ML estimates for possibly hypothetical materials (not calculations).

Formula; Functional; Remark; Predicted Tauc band gap [eV]
glassy Si8As22Te63Se7 (at.%); ML-r2SCAN with HSE06's shift; "a learned potential made the glass; this method failed a lab check"; 0.8